Estimated by a model fitted to DFT

1. alpha-Al2O3 in R-3c, complex formed by a substitutional sodium impurity at the aluminum site and a substitutional boron impurity at the aluminum site: surrogate hybrid DFT (HSE06) pairing energy (energy released on pairing) for B_Al[0] + Na_Al[0] → (B_Al-Na_Al)[0] 1.36 eV